Estimated by a model fitted to DFT

formula & method & remark & W_sep [J/m²] \\
\hline
Fm-3m Fe3Si(100) on Fm-3m AgCl(100) & ML-r2SCAN+rVV10 & this method failed a lab check: work of separation & 1.51 \\
AlO2H(100) (Pnma) grown on ScAlO3(001) (Pnma) & ML-r2SCAN+rVV10 & - & 1.94 \\
LaNi2(100) (Fd-3m) grown on HfO2(110) (Pca2_1) & ML-r2SCAN+rVV10 & this method failed a lab check: work of separation & 1.98 \\
Ce(001) on Ti-ended Ti3SiC2(0001) (312 MAX structure) & ML-r2SCAN+rVV10 & this method has passed no lab check, and failed one on pairs that react & 2.81 \\
V3Si(100) (Pm-3n) grown on PrOCl(001) (P4/nmm) & ML-r2SCAN+rVV10 & this method failed a lab check: work of separation & 0.65 \\
Cmce LaOS(110) on Pnma CuSbS2(001) & ML-r2SCAN+rVV10 & - & 0.9 \\
PtTe(0001) (R-3m) grown on Nb2B3(111) (Cmcm) & ML-r2SCAN+rVV10 & - & 1.31 \\
Pm-3n Nb3Sn(111) on R-3m La2GeI2(0001) & ML-r2SCAN+rVV10 & this method failed a lab check: work of separation & 0.8 \\
NbIr3(100) (Pm-3m) grown on CaCd2P2(10-11) (P-3m1) & ML-r2SCAN+rVV10 & this method failed a lab check: work of separation & 2.81 \\
RbI(100) (Fm-3m) grown on BaF2(111) (Fm-3m) & ML-r2SCAN+rVV10 & - & 0.21 \\
ZrB2(10-11) (P6/mmm) grown on ZrS2(0001) (P-3m1) & ML-r2SCAN+rVV10 & this method failed a lab check: work of separation & 0.97 \\
ZrSi(111) (Cmcm) grown on ThN(100) (Fm-3m) & ML-r2SCAN+rVV10 & - & 1.72 \\